To the reader: each result here is what a machine-learned model estimates the named functional would give, not a calculation or measurement. Some random noise has been added.

Based on ML-estimated r2SCAN, the interfacial segregation energy for the Li_i defect at the buried interface of Mo3Si-covered Ge(001) (remark: an idealized interface) is estimated at -0.4 eV.
The ML-estimated r2SCAN data give the interfacial dopant segregation energy for substitutional N on the Si site at the Yb/Si(110) interface (remark: an idealized interface) as -3.33 eV.
For the binding energy (cost of moving the two defects far apart, all species neutral) for a defect pair in germanium with interstitial vanadium next to the Zr_Ge substitutional defect, the ML-estimated HSE06 value is about 1.91 eV.
Within the ML-estimated HSE06 approximation, the pair binding energy for one Ba atom in place of a host Ti atom immediately neighbouring the Re-on-Ti substitution in rutile TiO2 (remark: all defects neutral) takes the value about 2.0 eV.
ML-estimated HSE06 pair stabilization energy (energy saved by combining two neutral defects into a neutral complex) for the Mo-on-Si substitution and the Pt interstitial in adjacent positions in the silicon lattice: about 1.5 eV.
Within ML-estimated r2SCAN, the relaxed work of adhesion for an interface holding an amount of Al equivalent to 0.69 ML between Pt(111) and fluorite-type CaF2(111) (remark: not checked against measurements) comes to 0.1 J/m2.
The predicted segregation energy (final minus initial energy as the dopant leaves the semiconductor interior for the best interface site) for the Al interstitial at the plane of contact between amorphous Ta0.9Nb0.1O2.5 and Si(001) (remark: an idealized interface; a learned potential made the glass), using ML-estimated r2SCAN, is about -4.0 eV.
